| compound | space group | method | estimated electronic band gap [eV] |
|---|---|---|---|
| C₁₂H₁₄N₂Te₃S | P1̄ | ML-r²SCAN+rVV10 | 1.59 |